Estimates for ideal, clean interfaces

ML-predicted r2SCAN+rVV10 predicts that TbMg(100)/Ag3Sn(001) has a separation work of 2.5 J/m^2.
ML-predicted r2SCAN+rVV10 predicts that PtGe(011)/CuAlTe2(103) (remark: this method failed a lab check: work of separation) has a separation work of 0.8 J/m^2.
ML-predicted r2SCAN+rVV10 predicts that ZrTe3(001)/GaP(100) (remark: this method failed a lab check: work of separation) has a separation work of 0.4 J/m^2.
ML-predicted r2SCAN+rVV10 predicts that P63/mmc Hf2S(0001) on Fm-3m HfB12(111) has a separation work of 6.3 J/m^2.
ML-predicted r2SCAN+rVV10 gives WC(10-10)/NbB(111) a separation work of 4.9 J/m^2.
ML-predicted r2SCAN+rVV10 predicts that W(110) on MoB2(10−14) (rhombohedral MoB2 structure) (remark: this method has passed no lab check, and failed one on pairs that react) has an ideal work of separation (W_sep) of 4.5 J/m^2.
ML-predicted r2SCAN+rVV10 predicts that Ti5Si3(10-10)/Ti3SiC2(0001) has a separation work of 4.4 J/m^2.
ML-predicted r2SCAN+rVV10 gives Ti(0001)/Co2Al9(001) a separation work of 4.3 J/m^2.
ML-predicted r2SCAN+rVV10 gives a CoAl(110)/Mo2N(100) stack (remark: this method has passed no lab check, and failed one on pairs that react) an ideal work of separation (W_sep) of 3.5 J/m^2.
ML-predicted r2SCAN+rVV10 gives TbHg(100)/BeSe(100) (remark: this method failed a lab check: work of separation) a separation work of 2.3 J/m^2.
ML-predicted r2SCAN+rVV10 gives TiSe(10-10)/InSb(110) (remark: this method failed a lab check: work of separation) a separation work of 0.9 J/m^2.
ML-predicted r2SCAN+rVV10 gives Au(100)/MoP(10-11) a separation work of 2.7 J/m^2.
ML-predicted r2SCAN+rVV10 predicts that LiC(011)/NaYS2(10-14) has a separation work of 0.6 J/m^2.
ML-predicted r2SCAN+rVV10 predicts that I4/mmm TiH2(101) on Imma Zn2SnO4(011) [spinel (111)] (remark: this method failed a lab check: work of separation) has a separation work of 2.5 J/m^2.
ML-predicted r2SCAN+rVV10 predicts that Pm-3m ZrRu(100) on I41md NbP(103) has a separation work of 4.1 J/m^2.
ML-predicted r2SCAN+rVV10 predicts that Al(111)/Ir3Si4(100) has a separation work of 2.5 J/m^2.
ML-predicted r2SCAN+rVV10 gives a Ba(110)/CaZrO3(001) stack (remark: this method failed a lab check: a work of adhesion's change between two substrates) an ideal work of separation (W_sep) of 0.8 J/m^2.
ML-predicted r2SCAN+rVV10 predicts that GdSb(100)/NaH(100) (remark: this method failed a lab check: work of separation) has a separation work of 0.6 J/m^2.
ML-predicted r2SCAN+rVV10 gives an AgMg(110)/Ta-ended tungsten carbide-structured TaN(10−12) stack (remark: this method has passed no lab check, and failed one on pairs that react) an ideal work of separation (W_sep) of 2.6 J/m^2.
ML-predicted r2SCAN+rVV10 gives a Mg(0001)/baddeleyite-structured ZrO2(−111) stack (remark: this method failed a lab check: a work of adhesion's change between two substrates) an ideal work of separation (W_sep) of 1 J/m^2.
ML-predicted r2SCAN+rVV10 predicts that Fm-3m Pt(110) on I4/mmm Sr3Ti2O7(001) (remark: this method failed a lab check: work of separation) has a separation work of 1.9 J/m^2.
ML-predicted r2SCAN+rVV10 predicts that TiRu(110)/Pd(111) has a separation work of 5 J/m^2.
ML-predicted r2SCAN+rVV10 predicts that P4/mmm CoPt(101) on I-42d CuGaS2(101) (remark: this method failed a lab check: work of separation) has a separation work of 1.5 J/m^2.
ML-predicted r2SCAN+rVV10 gives YB6(110)/Sr3Ti2O7(001) (remark: this method failed a lab check: work of separation) a separation work of 2 J/m^2.
ML-predicted r2SCAN+rVV10 predicts that Nb(110) on Re-ended ReB2(0001) (rhenium diboride structure) (remark: this method has passed no lab check, and failed one on pairs that react) has an ideal work of separation (W_sep) of 5.4 J/m^2.
ML-predicted r2SCAN+rVV10 predicts that P6/mmm YGa2(0001) on P4/mmm K2PtCl4(201) (remark: this method failed a lab check: work of separation) has a separation work of 2.1 J/m^2.
ML-predicted r2SCAN+rVV10 gives V3Sb(110)/LaSn3(110) a separation work of 3.7 J/m^2.
ML-predicted r2SCAN+rVV10 gives an Ag(111)/CaO(110) stack (remark: this method failed a lab check: a work of adhesion's change between two substrates) an ideal work of separation (W_sep) of 1.2 J/m^2.
ML-predicted r2SCAN+rVV10 gives Hf3AlN(001)/NiSi2(111) a separation work of 2.9 J/m^2.
ML-predicted r2SCAN+rVV10 predicts that Mo3Ga(111)/CuAu(110) has a separation work of 3.6 J/m^2.
ML-predicted r2SCAN+rVV10 gives SrTl(110)/Cu6Sn5(001) a separation work of 1.6 J/m^2.
ML-predicted r2SCAN+rVV10 predicts that Imma BaAg2(011) on P-3m1 Mg3Nb6O11(10-10) (remark: this method failed a lab check: work of separation) has a separation work of 1.2 J/m^2.